Estimated by a model fitted to DFT

With surrogate r2SCAN+rVV10, we obtain for β-Co(100)/monoclinic BiVO4(010) (remark: this method failed a lab check: work of separation) a work per unit area to separate the interface into two free surfaces of 1.65 J/m².

Calculations on Pnma CoB(001) on P63/mmc Co(10-10) with surrogate r2SCAN+rVV10 yield a work per unit area to separate the interface into two free surfaces of 4.03 J/m².

Calculations on the Sn(100)/orthorhombic perovskite-structured LaInO3(010) interface with surrogate r2SCAN+rVV10 (remark: this method failed a lab check: a work of adhesion's change between two substrates) yield a reversible work per unit area to separate the interface into two free surfaces of 1.66 J/m².

Calculations on P6/mmm LaCu2(10-10) on I4/mcm Zr2Si(101) with surrogate r2SCAN+rVV10 yield a work per unit area to separate the interface into two free surfaces of 3.22 J/m².